Output of a DFT surrogate for known or invented materials (not simulated directly)

crystal & functional & remark & φ$_{Bn}$ [eV] \\
\hline
monolayer tungsten diselenide/indium (101) interface & ML-r2SCAN+rVV10 with HSE06 band edges & this method failed a lab check & 0.5 \\
monolayer SnSe on NiSi2(111) & ML-r2SCAN+rVV10 with HSE06 band edges & this method failed a lab check & 0.8 \\
monolayer antimony telluride/Td-WTe$_{2}$ interface & ML-r2SCAN+rVV10 with HSE06 band edges & this method failed a lab check & 0.3 \\
monolayer titanium trisulfide/iridium (100) interface & ML-r2SCAN+rVV10 with HSE06 band edges & this method failed a lab check & 0.1 \\
monolayer GeS on Al(110) & ML-r2SCAN+rVV10 with HSE06 band edges & this method failed a lab check & 0.9 \\
monolayer bismuth selenide/AuIn$_{2}$ (111) interface & ML-r2SCAN+rVV10 with HSE06 band edges & this method failed a lab check & -0.9 \\
monolayer MoSi$_{2}$N$_{4}$/nickel monoaluminide (110) interface & ML-r2SCAN+rVV10 with HSE06 band edges & this method failed a lab check & 1.0 \\
monolayer palladium diselenide/rhodium (111) interface & ML-r2SCAN+rVV10 with HSE06 band edges & this method failed a lab check & 1.0 \\
monolayer molybdenum diselenide/platinum ditelluride interface & ML-r2SCAN+rVV10 with HSE06 band edges & this method failed a lab check & 0.6 \\
monolayer ZrS2 on NiAl(110) & ML-r2SCAN+rVV10 with HSE06 band edges & this method failed a lab check & 0.4 \\
monolayer PtS2 on TaN(110) & ML-r2SCAN+rVV10 with HSE06 band edges & this method failed a lab check & 1.6 \\
monolayer tin monoxide/gold (111) interface & ML-r2SCAN+rVV10 with HSE06 band edges & this method failed a lab check & 1.5 \\
monolayer SnS on NiSi2(111) & ML-r2SCAN+rVV10 with HSE06 band edges & this method failed a lab check & 1.0 \\
monolayer tin selenide/PdBi$_{2}$ interface & ML-r2SCAN+rVV10 with HSE06 band edges & this method failed a lab check & 0.6 \\
monolayer bismuth telluride/iridium (100) interface & ML-r2SCAN+rVV10 with HSE06 band edges & this method failed a lab check & -0.5 \\
monolayer gallium telluride/silver (110) interface & ML-r2SCAN+rVV10 with HSE06 band edges & this method failed a lab check & 0.4 \\
monolayer PbI2 on Pb(111) & ML-r2SCAN+rVV10 with HSE06 band edges & this method failed a lab check & -0.3 \\
monolayer bismuth oxychloride/iridium oxide (110) interface & ML-r2SCAN+rVV10 with HSE06 band edges & this method failed a lab check & 0.3 \\
monolayer tin monosulfide/Td-MoTe$_{2}$ interface & ML-r2SCAN+rVV10 with HSE06 band edges & this method failed a lab check & 1.6 \\
monolayer molybdenum ditelluride/titanium disulfide interface & ML-r2SCAN+rVV10 with HSE06 band edges & this method failed a lab check & 1.4 \\
monolayer α-In$_{2}$Se$_{3}$ (octahedral indium down)/rhenium (0001) interface & ML-r2SCAN+rVV10 with HSE06 band edges & this method failed a lab check & -0.2 \\
monolayer WSi$_{2}$N$_{4}$/titanium carbide (100) interface & ML-r2SCAN+rVV10 with HSE06 band edges & this method failed a lab check & 1.4 \\
monolayer arsenene/silver (110) interface & ML-r2SCAN+rVV10 with HSE06 band edges & this method failed a lab check & 0.5 \\
monolayer MoTe2 on In(001) & ML-r2SCAN+rVV10 with HSE06 band edges & this method failed a lab check & 0.5 \\